Learned estimates of DFT results for materials that may not exist

At the ML-r2SCAN+rVV10 level, HfGeF8 (space group Cccm) shows a modulus of rigidity (G) of 46 GPa.
According to ML-DFT-r2SCAN, Cs5Co4Au (space group I4/mmm) has a modulus of rigidity (G) of 6 GPa.
At the ML-DFT-r2SCAN level, Al6Co3H5 (space group P4/nmm, No. 129) shows a modulus of rigidity (G) of 75 GPa.
At the ML-DFT-r2SCAN level, MnPtSb6 (space group P3m1, No. 156) shows a modulus of rigidity (G) of 32 GPa.
At the ML-DFT-r2SCAN level, Ca3V2Ga2RuRh (space group Pm-3m, No. 221) shows a modulus of rigidity (G) of 41 GPa.
At the ML-DFT-r2SCAN level, Cd3Cr9S16 (space group P4/mnc, No. 128) shows a modulus of rigidity (G) of 33 GPa.
At the ML-r2SCAN+rVV10 level, MnZr3 (space group Pm-3m, No. 221) shows a modulus of rigidity (G) of 43 GPa.
According to ML-DFT-r2SCAN, TiTaNiIrAs2 (space group P3m1, No. 156) has a modulus of rigidity (G) of 79 GPa.
At the ML-r2SCAN+rVV10 level, ordered Ga0.2In0.8As (space group I-4, No. 82) shows a modulus of rigidity (G) of 32 GPa.
According to ML-DFT-PBEsol, CoPa2ZrS5 (space group Cmc21, No. 36) has a modulus of rigidity (G) of 55 GPa.
At the ML-DFT-r2SCAN level, Cu2InSe2S (space group Cc, No. 9) shows a modulus of rigidity (G) of 22 GPa.
At the ML-r2SCAN+U level, TiMn2Pd2O10 (space group P-1, No. 2) shows a modulus of rigidity (G) of 84 GPa.